Predictions of a model fitted to DFT for possibly hypothetical materials (not simulated directly):

ML-r2SCAN run on Li₆U₂ZrN₆ [P-31m] finished: lead of parallel spins over the best other order = -7 meV per magnetic atom
ML-r2SCAN run on Sr₂CuSi₂Pd₂Pt₃ [P3m1] finished: transverse sound speed = 1.85 km/s
ML-r2SCAN run on Sc₃AsTe₂ [C2/c] finished: cohesive energy = 4.66 eV/atom
ML-r2SCAN run on ZnMo₂O₇ [C2/c] finished: longitudinal sound speed = 4.22 km/s